A fitted model's guesses for possibly hypothetical materials (not simulated directly).

crystal & functional & remark & work of separation W$_{sep}$ without relaxation [J/m2] \\
\hline
Be$_{3}$Hf–a-ZrO$_{2}$ interface & ML-r²SCAN & a learned potential made the glass & 3.8 \\